Estimated by a model fitted to DFT

Q: What does ML-predicted HSE06 give for a vacancy of Ga next to interstitial Fe in zinc-blende GaAs?
A: The binding energy (positive if they attract) (between neutral defects) is 1.79 eV.

Q: What does estimated HSE06 give for the V_Ga defect paired with Sc at a site normally held by In at nearest-neighbour distance in InGaZnO4 (P2/m) (an ordered alloy) (remark: shallow levels aren't counted)?
A: The energy of the +2/+1 transition below the conduction band bottom is 2.86 eV.

Q: What does ML-estimated HSE06 give for the Sn-on-Hf substitution as a nearest neighbour of the N_i defect in monoclinic HfO2 (remark: shallow levels aren't counted)?
A: The transition level above valence band (+2/+1) is 2.04 eV.

Task: estimate the ML-estimated HSE06 result for the first-neighbour pair formed by Ta on the Cu sublattice and Li at an interstitial site in cuprite Cu2O.
Answer: binding energy, neutral complex from neutral partners 0.31 eV

Q: What does ML-predicted HSE06 give for a nearest-neighbor pair of a Na_i interstitial and Cl in place of one S atom in 2H-MoS2 (P63/mmc)?
A: The reaction energy gain for Cl_S(+1) + Na_i(+1) → Cl_S–Na_i(+2) is -0.39 eV.

Task: estimate the estimated HSE06 result for the first-neighbour pair formed by interstitial Co and the Fe_i defect in diamond cubic Si (remark: shallow levels aren't counted).
Answer: transition level above valence band (+2/+1) 0.27 eV

Task: estimate the ML-r2SCAN result for Re_C with a neighbouring V_C with charge -2 in SiC (P63mc) (4H).
Answer: kinetic barrier to long-range diffusion 3.87 eV

Q: What does ML-HSE06 give for the Li_La-V_O pair in rhombohedral LaAlO3?
A: The reaction energy gain for Li_La(-2) + v_O(+1) → Li_La–v_O(-1) is 0.6 eV.

Q: What does ML-estimated HSE06 give for interstitial F next to interstitial Si in α-quartz SiO2 (P3221)?
A: The binding energy for F_i(-1) + Si_i(0) → F_i–Si_i(-1) is 0.91 eV.

Task: estimate the ML-predicted HSE06 result for a complex of Sc in place of one Zr atom and an extra, interstitial O atom in monoclinic ZrO2 (P21/c).
Answer: binding energy (positive if they attract) (between neutral defects) 0.9 eV

Q: What does estimated HSE06 give for Nb on the In site next to a W atom occupying an In site in bixbyite In2O3 (Ia-3)?
A: The binding energy for E_F pinned at the host's own trapped hole's level is -1.68 eV.

Q: What does ML-HSE06 give for Na on Zr's site next to Y on Zr's site in HfZrO4 (Pc) (an ordered alloy)?
A: The binding energy with pair and constituents neutral is 0.77 eV.

Task: estimate the ML-HSE06 result for a nearest-neighbor pair of Sc on the La site and Mg on the La site in hexagonal La2O3.
Answer: binding energy (positive if they attract) (Fermi level at the conduction band's bottom) 0.05 eV

Q: What does ML-r2SCAN give for interstitial In in the +3 charge state in ZnO (P63mc) (wurtzite)?
A: The diffusion barrier is 1.09 eV.

Task: estimate the estimated HSE06 result for N on Si's site next to interstitial Cr in SiGe, ordered as zinc blende (the real alloy is random).
Answer: energy gain upon N_Si(-1) + Cr_i(+1) → N_Si–Cr_i(0) 1.54 eV

Q: What does ML-estimated HSE give for tantalum substituting for beryllium adjacent to interstitial vanadium in bromellite (BeO) (remark: shallow levels aren't counted)?
A: The trap level E_t − E_v (+3/+2) is 3.5 eV.